Learned estimates of DFT results for materials that may not exist.

Compound & Space group & System & Functional & Coherence contribution to lattice thermal conductivity in percent \\
\hline
tetragonal Cs2H4Ra & I4/mmm & at 300 K & ML-r²SCAN & 6.2 \\
tetragonal LaO10Tc2Y & P-4m2 & at 300 K & ML-r²SCAN & 31.6 \\
monoclinic As2O13Zr4 & C2 & at 300 K & ML-r²SCAN & 14.4 \\
triclinic BiCs2NiSb2Th & P-1 & at 300 K & ML-r²SCAN & 12.0 \\
PrBi2O4Br & P4/mmm & at 300 K & ML-r²SCAN & 3.5 \\
orthorhombic Cu3O2PSe2 & Pmn21 & at 300 K & ML-r²SCAN & 21.7 \\
HfSn(AsS4)2 & Cm & at 300 K & ML-r2SCAN+U & 9.5 \\
tetragonal BaCoLaS5Sc & I4/mcm & at 300 K & ML-r²SCAN & 14.4 \\